Rough figures, taken from calculations and perturbed at random.

Evaluating the impurity energy at the interface relative to the Ge interior for indium occupying the germanium site at the interface of GaAs grown on (001)-oriented germanium (1.55×10¹⁴ per cm²) with approximate HSE06 gives -0.76 eV.
For the Si₀.₇₅Ge₀.₂₅/Si(001) heterostructure with an interfacial Ge or Si atom replaced by C (1.69×10¹⁴ per cm²) (remark: the alloy is an ordered stand-in), the approximate r²SCAN E(solute at interface) − E(solute in bulk Si₀.₇₅Ge₀.₂₅) is -0.13 eV.
The approximate HSE06 result for the E(solute at interface) − E(solute in bulk GaN) of interstitial Cu at the In₀.₂₅Ga₀.₇₅N/GaN(0001) interface (2.85×10¹⁴ per cm²) is about -0.5 eV.
Approximate r²SCAN puts the impurity energy at the interface relative to the Si interior for Sn in place of Ge or Si at the interface of Si0.75Ge0.25 on Si(110) (0.6×10¹⁴ per cm²) (remark: the alloy is an ordered stand-in) at about 0.02 eV.
System: the Si₀.₇₅Ge₀.₂₅/Si(001) heterostructure with an interfacial Ge or Si atom replaced by Zn (1.69×10¹⁴ per cm²) (remark: the alloy is an ordered stand-in); functional: approximate HSE06; E(solute at interface) − E(solute in bulk Si₀.₇₅Ge₀.₂₅): 0.06 eV.
For the Ge/Si₀.₂₅Ge₀.₇₅(001) heterojunction with an interfacial Ge or Si atom replaced by C (1.59×10¹⁴ per cm²) (remark: the alloy is an ordered stand-in), we find the approximate HSE06 E(solute at interface) − E(solute in bulk Si₀.₂₅Ge₀.₇₅) to be about -0.02 eV.
For Mg in place of Ge or Si at the interface of Ge on Si0.25Ge0.75(001) (0.79×10¹⁴ per cm²) (remark: the alloy is an ordered stand-in), the impurity energy at the interface relative to the Ge interior at the approximate r²SCAN level of theory is -0.05 eV.
